Estimated by a model fitted to DFT

With ML-r2SCAN+rVV10, we obtain for P63/mmc V2AlC(0001) on P3121 GeO2(10-10) (remark: this method failed a lab check: work of separation) a work of separation per unit area of 4.27 J m⁻².
Calculations on Ir(111) on TaN(11−20) (ε-TaN structure) with ML-r2SCAN+rVV10 (remark: this method has passed no lab check, and failed one on pairs that react) yield an interface separation energy of 2.5 J m⁻².